the Sc0.6Si0.4O1.46N0.16/4H-SiC interface was studied in ML-r2SCAN with hybrid band edges (remark: a learned potential made the glass; this method failed a lab check), where its conduction band discontinuity (Sc0.6Si0.4O1.46N0.16 relative to 4H-SiC) equals 1.44 eV. Within ML-r2SCAN with hybrid band edges, the Ti0.8Sr0.2O1.8/4H-SiC interface (remark: a learned potential made the glass; this method failed a lab check) is found to have a conduction band discontinuity (Ti0.8Sr0.2O1.8 relative to 4H-SiC) of -0.34 eV. the Pr0.8Ti0.2O1.6/germanium interface was studied in ML-r2SCAN with hybrid band edges (remark: a learned potential made the glass; this method failed a lab check; 4f levels left out), where its conduction band discontinuity (Pr0.8Ti0.2O1.6 relative to Ge) equals 2.67 eV. Within ML-r2SCAN with hybrid band edges, the Ga0.9Ta0.1O1.6/ML molybdenum disulfide interface (remark: a learned potential made the glass; this method failed a lab check) is found to have a conduction band discontinuity (Ga0.9Ta0.1O1.6 relative to MoS2) of 0.46 eV. the Hf0.5Lu0.5O1.45N0.36/4H-SiC interface was studied in ML-r2SCAN with hybrid band edges (remark: a learned potential made the glass; this method failed a lab check), where its conduction band discontinuity (Hf0.5Lu0.5O1.45N0.36 relative to 4H-SiC) equals 0.28 eV. Within ML-r2SCAN with hybrid band edges, the Zr0.7Ca0.3O1.7/4H-SiC interface (remark: a learned potential made the glass; this method failed a lab check) is found to have a conduction band discontinuity (Zr0.7Ca0.3O1.7 relative to 4H-SiC) of 0.31 eV. the MgO0.86N0.1/ML tungsten diselenide interface was studied in ML-r2SCAN with hybrid band edges (remark: a learned potential made the glass; this method failed a lab check), where its conduction band discontinuity (Mg1O0.86N0.1 relative to WSe2) equals 1.95 eV. the indium disilicate/4H-SiC interface was studied in ML-r2SCAN with hybrid band edges (remark: a learned potential made the glass; this method failed a lab check), where its conduction band discontinuity (In2Si2O7 relative to 4H-SiC) equals -0.76 eV. the NdO1.09N0.27/ML molybdenum disulfide interface was studied in ML-r2SCAN with hybrid band edges (remark: a learned potential made the glass; this method failed a lab check; 4f levels left out), where its conduction band discontinuity (Nd1O1.09N0.27 relative to MoS2) equals 2.49 eV. the Hf0.5Sc0.5O1.27N0.32/SiGe3 interface was studied in ML-r2SCAN with hybrid band edges (remark: a learned potential made the glass; this method failed a lab check), where its conduction band discontinuity (Hf0.5Sc0.5O1.27N0.32 relative to SiGe3) equals 1.91 eV. the Al0.5P0.5O1.22N0.52/gallium arsenide interface was studied in ML-r2SCAN with hybrid band edges (remark: a learned potential made the glass; this method failed a lab check), where its conduction band discontinuity (Al0.5P0.5O1.22N0.52 relative to GaAs) equals 3.17 eV. the Y0.8Sm0.2O1.5/4H-SiC interface was studied in ML-r2SCAN with hybrid band edges (remark: a learned potential made the glass; this method failed a lab check; 4f levels left out), where its conduction band discontinuity (Y0.8Sm0.2O1.5 relative to 4H-SiC) equals -0.19 eV. the Ba0.7Al0.3O1.15/ML tungsten diselenide interface was studied in ML-r2SCAN with hybrid band edges (remark: a learned potential made the glass; this method failed a lab check), where its conduction band discontinuity (Ba0.7Al0.3O1.15 relative to WSe2) equals 2.78 eV. Within ML-r2SCAN with hybrid band edges, the Si0.7Zr0.3O1.45N0.36/silicon interface (remark: a learned potential made the glass; this method failed a lab check) is found to have a conduction band discontinuity (Si0.7Zr0.3O1.45N0.36 relative to Si) of 1.77 eV. the Be0.6Zr0.4O1.4/SiGe interface was studied in ML-r2SCAN with hybrid band edges (remark: a learned potential made the glass; this method failed a lab check), where its conduction band discontinuity (Be0.6Zr0.4O1.4 relative to SiGe) equals 2.16 eV. Within ML-r2SCAN with hybrid band edges, the Si0.6Al0.4N1.2/silicon interface (remark: a learned potential made the glass; this method failed a lab check) is found to have a conduction band discontinuity (Si0.6Al0.4N1.2 relative to Si) of 1.34 eV. amorphous Ga1O1.71Mg0.19 on SiGe3 was studied in ML-r2SCAN with hybrid band edges (remark: a learned potential made the glass; this method failed a lab check), where its conduction band discontinuity (Ga1O1.71Mg0.19 relative to SiGe3) equals 0.23 eV. amorphous Y0.7P0.3O1.8 on In2AsP was studied in ML-r2SCAN with hybrid band edges (remark: a learned potential made the glass; this method failed a lab check), where its conduction band discontinuity (Y0.7P0.3O1.8 relative to In2AsP) equals 3.72 eV. the Hf0.9In0.1O1.95/silicon interface was studied in ML-r2SCAN with hybrid band edges (remark: a learned potential made the glass; this method failed a lab check), where its conduction band discontinuity (Hf0.9In0.1O1.95 relative to Si) equals 1.22 eV. amorphous Ti0.7Ta0.3O2.15 on monolayer WS2 was studied in ML-r2SCAN with hybrid band edges (remark: a learned potential made the glass; this method failed a lab check), where its conduction band discontinuity (Ti0.7Ta0.3O2.15 relative to WS2) equals 0.19 eV. Within ML-r2SCAN with hybrid band edges, amorphous Al0.7La0.3O1.5 on Ga2AsSb (remark: a learned potential made the glass; this method failed a lab check) is found to have a conduction band discontinuity (Al0.7La0.3O1.5 relative to Ga2AsSb) of 2.73 eV. the Nb0.8In0.2O2.3/InAlAs2 interface was studied in ML-r2SCAN with hybrid band edges (remark: a learned potential made the glass; this method failed a lab check), where its conduction band discontinuity (Nb0.8In0.2O2.3 relative to InAlAs2) equals 0.43 eV. the Dy0.6P0.4O1.16N0.5/4H-SiC interface was studied in ML-r2SCAN with hybrid band edges (remark: a learned potential made the glass; this method failed a lab check; 4f levels left out), where its conduction band discontinuity (Dy0.6P0.4O1.16N0.5 relative to 4H-SiC) equals 1.48 eV. the Hf0.8Er0.2O1.16N0.5/gallium arsenide interface was studied in ML-r2SCAN with hybrid band edges (remark: a learned potential made the glass; this method failed a lab check; 4f levels left out), where its conduction band discontinuity (Hf0.8Er0.2O1.16N0.5 relative to GaAs) equals 1.46 eV. the Si0.6Al0.4O1.1N0.47/ML tungsten disulfide interface was studied in ML-r2SCAN with hybrid band edges (remark: a learned potential made the glass; this method failed a lab check), where its conduction band discontinuity (Si0.6Al0.4O1.1N0.47 relative to WS2) equals 2.01 eV. amorphous Ti0.9Si0.1O2 on monolayer WS2 was studied in ML-r2SCAN with hybrid band edges (remark: a learned potential made the glass; this method failed a lab check), where its conduction band discontinuity (Ti0.9Si0.1O2 relative to WS2) equals 0.11 eV. the Al0.5B0.5O0.6N0.6/ML molybdenum disulfide interface was studied in ML-r2SCAN with hybrid band edges (remark: a learned potential made the glass; this method failed a lab check), where its conduction band discontinuity (Al0.5B0.5O0.6N0.6 relative to MoS2) equals 2.37 eV. Within ML-r2SCAN with hybrid band edges, the VO1.82N0.45/gallium nitride interface (remark: a learned potential made the glass; this method failed a lab check) is found to have a conduction band discontinuity (V1O1.82N0.45 relative to GaN) of 0.39 eV. the Ta0.6La0.4O2.1/gallium nitride interface was studied in ML-r2SCAN with hybrid band edges (remark: a learned potential made the glass; this method failed a lab check), where its conduction band discontinuity (Ta0.6La0.4O2.1 relative to GaN) equals 1.69 eV. Within ML-r2SCAN with hybrid band edges, the Sc0.7Al0.3O1.5/Si3Ge interface (remark: a learned potential made the glass; this method failed a lab check) is found to have a conduction band discontinuity (Sc0.7Al0.3O1.5 relative to Si3Ge) of 2.00 eV. the CaSnO2/gallium nitride interface was studied in ML-r2SCAN with hybrid band edges (remark: a learned potential made the glass; this method failed a lab check), where its conduction band discontinuity (CaSnO2 relative to GaN) equals -0.11 eV. Within ML-r2SCAN with hybrid band edges, amorphous Ge0.6Zr0.4O1.4 on 4H-SiC (remark: a learned potential made the glass; this method failed a lab check) is found to have a conduction band discontinuity (Ge0.6Zr0.4O1.4 relative to 4H-SiC) of 0.33 eV.